At the ML-r²SCAN with HSE06 band edges level, C on the O site in Ba4Hf3O10 [I4/mmm] (Δμ at the growth limit of lowest defect ΔH_f) (remark: further charges may be stable) shows a ΔH_f (E_F = E_VBM + E_g/2) of 3.37 eV.